Values estimated by a neural network for known or invented materials.

formula & space group & functional & second-order elastic constant C$_{13}$ [GPa] \\
\hline
Ba$_{3}$Y$_{2}$Mg$_{4}$Sc$_{2}$Pd & Cm & ML-r²SCAN & 17 \\